Estimates for ideal, clean interfaces

compound & functional & work of separation [J/m²] \\
\hline
BaNiF$_6$ (11$\bar{2}$0) [R$\bar{3}$m]/LuNbO$_4$ (110) [C2/c] stack & surrogate r2SCAN+rVV10 & 0.86 \\
Ru$_5$Si$_3$ (100) [Pbam]/Rh (111) [Fm$\bar{3}$m] stack & surrogate r2SCAN+rVV10 & 4.62 \\